Properties predicted by machine learning for known or invented materials (not simulated directly).

We ran ML-r2SCAN with HSE06 band edges on a Mg_Ga center in GaAl7O12 (space group R-3) (at the chemical potential limit most favorable to the defect) (remark: further charges may be stable) and found that its formation energy (charge 0, Fermi level at VBM) is 2.18 eV.
We ran ML-DFT (r2SCAN) on HfSc5In6Cu2Sn2 (space group P-3m1) and found that its product of electrical resistivity ρ and carrier mean free path λ is 25.9 ×10⁻¹⁶ Ω m².
We ran ML-r2SCAN shifted to the HSE06 gap on HfZr2Si6N12 (space group R3) and found that its static electronic birefringence is 0.047.
When GdIn3(AcO3)4 (space group R32) is calculated with ML-r2SCAN+U, the predicted volume deformation potential of the minimum direct band gap is -4.44 eV.
We ran ML-r2SCAN shifted to the HSE06 gap+SOC on Na2Co7Bi7C14O44 (space group P-1) and found that its refractive-index anisotropy at 589 nm is 0.211.
We ran ML-DFT (r2SCAN) on Fe20Si3B6 (space group Fm-3m) and found that its optical absorption per unit volume of a small spherical particle in water between 400 and 700 nm is 14.5 μm²/μm³.
When Mg6Sc9Cu4Si6 (space group P-6c2) is calculated with ML-DFT (r2SCAN), the θD is 472 K.
When a Ta_i center in LuTaO4 (space group P2/c) is calculated with ML-r2SCAN with HSE06 band edges (remark: further charges may be stable), the acceptor level (-1/0) below Ec is 1.08 eV.
We ran ML-DFT (r2SCAN) on FeNi3La2 (space group P4/mmm) and found that its P(EF) is -15 %.
When FeNi3 (110) (Pm-3m) on Nb3Pt (110) (Pm-3n) is calculated with ML-r2SCAN+rVV10, the contact potential difference (CPD) is 0.20 eV.
When Co3InGa2 (space group Cmcm) is calculated with ML-DFT (r2SCAN), the optical absorption per unit volume of a small spherical particle in water between 400 and 700 nm is 17.1 μm²/μm³.
We ran ML-r2SCAN+rVV10 on (CH6N3)(BF4) (space group R3m) and found that its elastic tensor component C11 is 35 GPa.